Estimates from a network trained on simulations

When Cr in Ag at 400 K is calculated with ML-r2SCAN, the free energy of grain boundary segregation is -0.04 eV.
We ran ML-r2SCAN on a neutral missing In atom (V_{In}) in monoclinic Ba₆InN (space group C2/m, No. 12) (In-rich) and found that its energy of formation is 1.33 eV.
When a-Co₀.₇₆Zr₀.₂P₀.₀₄ is calculated with ML-r2SCAN (remark: a learned potential made the glass), the mass density is 8.17 g/cm³.
We ran ML-r2SCAN and r2SCAN+rVV10 on triclinic BaZrZn₅Te₃Au₂Se₆ (space group P1̄, No. 2) and found that its εs is 15.2.